Approximate values from a learned model for known or invented materials (not calculations).

Calculations on BiTa3Ce3Ge2 (space group No. 189) with ML-DFT-r2SCAN yield an imaginary part of the interband dielectric function at 3 eV of 15.

With ML-DFT-r2SCAN, we obtain for WTa12 (space group No. 166) an imaginary part of the interband dielectric function at 3 eV of 19.

Calculations on Dy4NiHg (space group P3m1) with ML-DFT-r2SCAN yield an imaginary part of the interband dielectric function at 3 eV of 11.

With ML-DFT-r2SCAN, we obtain for Al2AuRhSr (space group No. 129) an imaginary part of the interband dielectric function at 3 eV of 7.1.

Calculations on AuRu2GaAl2La9 (space group No. 25) with ML-DFT-r2SCAN yield an imaginary part of the interband dielectric function at 3 eV of 13.

Calculations on Ti4ZnMoRh20 (space group P1) with ML-DFT-r2SCAN yield an imaginary part of the interband dielectric function at 3 eV of 26.

Calculations on Pd4CuZn6Zr6La (space group No. 6) with ML-DFT-r2SCAN yield an imaginary part of the interband dielectric function at 3 eV of 12.

With ML-DFT-r2SCAN, we obtain for Al3CuNi2Sc3 (space group No. 189) an imaginary part of the interband dielectric function at 3 eV of 13.

Calculations on NiAsS (space group No. 31) with ML-DFT-r2SCAN yield an imaginary part of the interband dielectric function at 3 eV of 16.

With ML-DFT-r2SCAN, we obtain for Zr8N5 (space group C2/m) an imaginary part of the interband dielectric function at 3 eV of 11.

With ML-DFT-r2SCAN, we obtain for Ta3Co2Si3 (space group Pm) an imaginary part of the interband dielectric function at 3 eV of 17.

Calculations on Y4LiGa5 (space group P63/mcm) with ML-DFT-r2SCAN yield an imaginary part of the interband dielectric function at 3 eV of 13.

Calculations on Mg24Sc2In3Rh4 (space group P-1) with ML-DFT-r2SCAN yield an imaginary part of the interband dielectric function at 3 eV of 11.

Calculations on MoSc3B7 (space group No. 63) with ML-DFT-r2SCAN yield an imaginary part of the interband dielectric function at 3 eV of 13.

With ML-DFT-r2SCAN, we obtain for BaPtZn2Sb (space group I4mm) an imaginary part of the interband dielectric function at 3 eV of 12.

With ML-DFT-r2SCAN, we obtain for La3AlCd3Fe9 (space group Pm-3m) an imaginary part of the interband dielectric function at 3 eV of 12.

With ML-DFT-r2SCAN, we obtain for Zn4Mn5Al (space group No. 123) an imaginary part of the interband dielectric function at 3 eV of 12.

Calculations on BiZnAu2S4 (space group No. 121) with ML-DFT-r2SCAN yield an imaginary part of the interband dielectric function at 3 eV of 7.4.

With ML-DFT-r2SCAN, we obtain for GaPd3La2 (space group No. 194) an imaginary part of the interband dielectric function at 3 eV of 13.

With ML-DFT-r2SCAN, we obtain for Ga5IrMg3 (space group No. 148) an imaginary part of the interband dielectric function at 3 eV of 18.

Calculations on MoCo3Ga6InTi3 (space group No. 160) with ML-DFT-r2SCAN yield an imaginary part of the interband dielectric function at 3 eV of 20.

Calculations on IrZr6Si2 (space group No. 125) with ML-DFT-r2SCAN yield an imaginary part of the interband dielectric function at 3 eV of 14.

With ML-DFT-r2SCAN, we obtain for GaMoMn2 (space group No. 123) an imaginary part of the interband dielectric function at 3 eV of 20.

With ML-DFT-r2SCAN, we obtain for Zn3CuNi2Sc3 (space group No. 189) an imaginary part of the interband dielectric function at 3 eV of 12.

Calculations on CoGa3Y2Ge4 (space group No. 115) with ML-DFT-r2SCAN yield an imaginary part of the interband dielectric function at 3 eV of 19.

With ML-DFT-r2SCAN, we obtain for CoSc2Si2 (space group No. 127) an imaginary part of the interband dielectric function at 3 eV of 15.

Calculations on GaIrBaSi2 (space group No. 119) with ML-DFT-r2SCAN yield an imaginary part of the interband dielectric function at 3 eV of 13.

Calculations on Au10Bi2Nb5Se14 (space group No. 2) with ML-DFT-r2SCAN yield an imaginary part of the interband dielectric function at 3 eV of 13.

With ML-DFT-r2SCAN, we obtain for CaNi2P2 (space group I4/mmm) an imaginary part of the interband dielectric function at 3 eV of 10.

With ML-DFT-r2SCAN, we obtain for RhNiNb2Mn4 (space group No. 44) an imaginary part of the interband dielectric function at 3 eV of 21.

With ML-DFT-r2SCAN, we obtain for Th4CaN4 (space group No. 87) an imaginary part of the interband dielectric function at 3 eV of 4.6.

Calculations on ZnAg2Mg3Sc3 (space group No. 189) with ML-DFT-r2SCAN yield an imaginary part of the interband dielectric function at 3 eV of 7.1.